Machine-learning estimates for materials that may not exist (not first-principles results).

ML-r2SCAN+rVV10 and r2SCAN run on orthorhombic Ca12SeS7Cl8 [Pbca] finished: hole Frohlich coupling = 3
ML-r2SCAN+rVV10 and r2SCAN run on monoclinic Th2PdSeS5 [P2] finished: hole Frohlich coupling = 1.1
ML-DFT-r2SCAN run on tetragonal MgAg2V4O12 [P4/nbm] finished: hole Frohlich coupling = 4
ML-DFT-r2SCAN run on monoclinic SrCoH5 [P21/c] finished: hole Frohlich coupling = 8
ML-r2SCAN+rVV10 and r2SCAN run on BaCu2SnSeS3 [P1] finished: hole Frohlich coupling = 1.4
ML-r2SCAN+rVV10 and r2SCAN run on Na3Li3Dy2Cl12 [P21/c] finished: hole Frohlich coupling = 10
ML-DFT-r2SCAN run on tetragonal Ag2CdGeS4 [I-42m] finished: hole Frohlich coupling = 0.9
ML-DFT-r2SCAN run on orthorhombic ordered BaSi0.5Ge0.5O3 [C2221] finished: hole Frohlich coupling = 8
ML-DFT-r2SCAN run on rhombohedral Mg4Ta2WO12 [R-3] finished: hole Frohlich coupling = 5
ML-DFT-r2SCAN run on tetragonal BrGaN2 [I-42d] finished: hole Frohlich coupling = 3
ML-DFT-r2SCAN run on orthorhombic TlTmGeO4 [Pnma] finished: hole Frohlich coupling = 5
ML-r2SCAN+rVV10 and r2SCAN run on monoclinic InAl2As3 [Cc] finished: hole Frohlich coupling = 0.29